Predictions of a model fitted to DFT for possibly hypothetical materials:

| Formula | Space group | Functional | Result |
|---|---|---|---|
| Cs2PtF6 | P-3m1 | ML-DFT-r2SCAN | minimum lattice thermal conductivity 0.445 W/(m K) |
| trigonal Cd1 Np1 O6 Sc1 | P-31c | ML-r²SCAN+U | magnetic moment 0.011 μB/atom |
| tetragonal Ag4 Mn3 Pu2 Zr1 | I4/mmm | ML-DFT-r2SCAN | cohesive energy 3.46 eV/atom |
| rhombohedral Ca3 Mo2 O9 | R-3c | ML-r²SCAN with spin–orbit coupling | conduction spin splitting 0.0 meV |
| orthorhombic Al2 Mg1 Te4 | Pna2_1 | ML-r²SCAN+rVV10 | formation energy with spin-orbit coupling -0.67 eV/atom |
| monoclinic Bi1 Cs2 La1 S4 | P2/m | ML-r²SCAN+rVV10 | distance to the next valence band 0.505 eV |
| tetragonal Fe1 Hf4 Mn6 Ru3 Ta2 | P4/mmm | ML-DFT-r2SCAN | states at Fermi level with spin-orbit coupling 0.326 per eV per atom |
| rhombohedral La1 Mg1 Pt4 Ti2 | R-3m | ML-DFT-r2SCAN | colour CIELAB (L*) 79.0 |
| Ag3SiSeS3 | Cm | ML-DFT-r2SCAN | interband ε2 (0.75 eV) 8.4 |
| cubic Cu1 In1 Mg1 Y1 | F-43m | ML-DFT-r2SCAN | interband ε2 (5 eV) 6.11 |
| rhombohedral Br1 O4 Yb3 | R3 | ML-DFT-r2SCAN | gap slope with pressure 10 meV/GPa |
| tetragonal Rh1 Si1 Zr4 | I422 | ML-DFT-r2SCAN | resistivity times mean free path 17.8 ×10⁻¹⁶ Ω m² |